Surrogate-model predictions

compound & theory & work of interfacial separation [J m-2] \\
\hline
P6$_{3}$mc CdSe(0001)B/F$\bar{4}$3m ZnTe(111)A interface & estimated r2SCAN+rVV10 & 1.36 \\
Fm$\bar{3}$m ZrB$_{12}$(111)/Pm$\bar{3}$m LaZn(111) interface & estimated r2SCAN+rVV10 & 4.07 \\